At the ML-DFT (r2SCAN) level, Ho$_{2}$Te$_{2}$Se [Fddd] shows an elastic modulus of 63 GPa. According to ML-DFT (r2SCAN), Ti2Re2RuO12 [Pbam] has an elastic modulus of 102 GPa. At the ML-DFT (r2SCAN) level, RhYB$_{4}$ [Pbam] shows an elastic modulus of 382 GPa. According to ML-DFT (r2SCAN), TaFe5Ge7 [Imm2] has an elastic modulus of 182 GPa. At the ML-DFT (r2SCAN) level, Ag$_{5}$CuRu$_{4}$ [P4/mmm] shows an elastic modulus of 167 GPa. At the ML-DFT (r2SCAN) level, Ga$_{5}$CoSc [P4/mmm] shows an elastic modulus of 156 GPa. According to ML-DFT (r2SCAN), CuInZnY [Cmmm] has an elastic modulus of 112 GPa. At the ML-DFT (r2SCAN) level, KTa2O5F [Pna21] shows an elastic modulus of 181 GPa. At the ML-DFT (r2SCAN) level, potassium metaphosphate [P$\bar{4}$2$_{1}$c] shows an elastic modulus of 42 GPa. At the ML-DFT (r2SCAN) level, Al$_{2}$CdGeAs$_{4}$ [I$\bar{4}$2m] shows an elastic modulus of 96 GPa. At the ML-DFT (r2SCAN) level, Re$_{3}$S$_{4}$Br [P2$_{1}$/c] shows an elastic modulus of 35 GPa. According to ML-DFT (r2SCAN), La$_{3}$CBi [Cmmm] has an elastic modulus of 77 GPa.